Machine-learning estimates, not calculations

Task: estimate the ML-predicted r2SCAN+rVV10 result for P63/mcm Ti5Si3(10-11) on P-4m2 Si3Ge(112) [diamond structure (110)] (remark: this method failed a lab check: work of separation).
Answer: interface separation energy 3.15 J/m²